Learned estimates of DFT results for real and hypothetical materials (not first-principles results)

Calculations on the LaScO3–CaTi0.5Zr0.5O3 heterointerface (substrate: SrTiO3(001)) with an ML model of a dielectric-dependent hybrid + SOC (remark: this method failed a lab check) yield an electron barrier from the first layer into the second of -1.8 eV.

Calculations on rhombohedral Bi2Te3(0001) deposited on cubic BAs(111)A, coincidence cell 2 with ML-r2SCAN+rVV10 (remark: this method failed a lab check) yield a work of separation of 0.7 J/m².